- rubidium zirconium mercury hydride (Rb$_{4}$ZrHgH$_{8}$) (P$\bar{3}$1m, #162), (2$\bar{1}$$\bar{1}$2) surface: ML-DFT-r2SCAN ionization potential 3.31 eV